Rough figures, taken from calculations and perturbed at random

monoclinic hafnia, nearest-neighbor Zr_Hf–Sc_Hf pair | approximate DFT-HSE06 | binding energy (positive if they attract) (Sc_Hf(0) + Zr_Hf(0) → Sc_Hf–Zr_Hf(0)): 0.1 eV
hexagonal gallium nitride, nearest-neighbor Li_Ga–B_Ga pair | approximate DFT-HSE06 | binding energy (positive if they attract) (B_Ga(0) + Li_Ga(-2) → B_Ga–Li_Ga(-2)): 0.13 eV